Estimates for ideal, clean interfaces

ML-r²SCAN+rVV10 run on film of AgI(110) on CuInTe2(001) finished: ideal work of separation = 0.21 J/m2
ML-r²SCAN+rVV10 run on film of NiSb(10-10) on ScAs(100) finished: ideal work of separation = 0.69 J/m2
ML-r²SCAN+rVV10 run on film of Er(0001) on Mo3B2(110) finished: ideal work of separation = 4.32 J/m2
ML-r²SCAN+rVV10 run on film of SiS2(010) on LiBr(100) finished: ideal work of separation = 0.25 J/m2
ML-r²SCAN+rVV10 run on film of Pd(100) on V3Ge(110) finished: ideal work of separation = 5.28 J/m2
ML-r²SCAN+rVV10 run on Ce(111) on HfO2(100) (polar orthorhombic hafnia structure) (remark: this method failed a lab check: a work of adhesion's change between two substrates) finished: ideal work of separation = 2.05 J/m2
ML-r²SCAN+rVV10 run on film of ScNi2(110) on Cu2HgSiTe4(110) (remark: this method failed a lab check: work of separation) finished: ideal work of separation = 2.46 J/m2
ML-r²SCAN+rVV10 run on Al(111) on TiO2(001) (anatase structure) (remark: this method failed a lab check: a work of adhesion's change between two substrates) finished: ideal work of separation = 1.07 J/m2
ML-r²SCAN+rVV10 run on film of Ag(100) on AlB2(10-11) finished: ideal work of separation = 1.89 J/m2
ML-r²SCAN+rVV10 run on film of Ti2GaC(0001) on NiCl2(0001) (remark: this method failed a lab check: work of separation) finished: ideal work of separation = 0.62 J/m2
ML-r²SCAN+rVV10 run on film of rhombohedral Al2O3(0001) on CaMg2Bi2(0001) finished: ideal work of separation = 2.16 J/m2
ML-r²SCAN+rVV10 run on film of Ag3Sn(001) on CdZnTe2(001) [zincblende (100)] (remark: this method failed a lab check: work of separation) finished: ideal work of separation = 0.6 J/m2
ML-r²SCAN+rVV10 run on Cmcm YSi(111) on Fm-3m ScAs(100) finished: ideal work of separation = 1.21 J/m2
ML-r²SCAN+rVV10 run on Ca(001) on PdSi(011) (MnP structure) (remark: this method has passed no lab check, and failed one on pairs that react) finished: ideal work of separation = 2.35 J/m2
ML-r²SCAN+rVV10 run on film of Zn(0001) on GdSb(100) finished: ideal work of separation = 1.22 J/m2
ML-r²SCAN+rVV10 run on film of LaH2(111) on Mo2GaC(0001) finished: ideal work of separation = 2.61 J/m2
ML-r²SCAN+rVV10 run on film of Fe(110) on Te(10-10) (remark: this method failed a lab check: work of separation) finished: ideal work of separation = 2.28 J/m2
ML-r²SCAN+rVV10 run on film of cubic TaN(100) on NiSb(10-11) finished: ideal work of separation = 2.4 J/m2
ML-r²SCAN+rVV10 run on film of Zr3Te(100) on Nb2GaC(0001) finished: ideal work of separation = 3.33 J/m2
ML-r²SCAN+rVV10 run on interface between Li(110) and MoN(0001) (remark: this method has passed no lab check, and failed one on pairs that react) finished: ideal work of separation = 3.32 J/m2
ML-r²SCAN+rVV10 run on film of HfSe2(0001) on PbS(111) finished: ideal work of separation = 0.26 J/m2
ML-r²SCAN+rVV10 run on I4/mmm VNi3(101) on Fm-3m Pd(100) finished: ideal work of separation = 5.08 J/m2
ML-r²SCAN+rVV10 run on film of TiSb2(110) on V3Sb(100) finished: ideal work of separation = 2.75 J/m2
ML-r²SCAN+rVV10 run on Pmn21 TaIrTe4(001) on Fm-3m Au(111) finished: ideal work of separation = 0.81 J/m2
ML-r²SCAN+rVV10 run on I4/mmm TiGa3(001) on Fm-3m PbSe(100) (remark: this method failed a lab check: work of separation) finished: ideal work of separation = 1.39 J/m2
ML-r²SCAN+rVV10 run on film of NiSb2(101) on Ru(0001) finished: ideal work of separation = 2.71 J/m2
ML-r²SCAN+rVV10 run on film of TiGa3(112) on In2O3(100) (remark: this method failed a lab check: work of separation) finished: ideal work of separation = 1.99 J/m2
ML-r²SCAN+rVV10 run on film of Ni5Ge3(100) on TmNiSb(110) (remark: this method failed a lab check: work of separation) finished: ideal work of separation = 2.7 J/m2
ML-r²SCAN+rVV10 run on film of CuAl2(101) on tetragonal YSi2(101) finished: ideal work of separation = 1.95 J/m2
ML-r²SCAN+rVV10 run on Fddd TiSi2(111) on Fm-3m PtIn2(111) finished: ideal work of separation = 1.68 J/m2
ML-r²SCAN+rVV10 run on film of Ni2In3(10-10) on LaRh2(110) finished: ideal work of separation = 2.92 J/m2
ML-r²SCAN+rVV10 run on film of OsAs2(101) on Ba2ZrO4(001) finished: ideal work of separation = 0.82 J/m2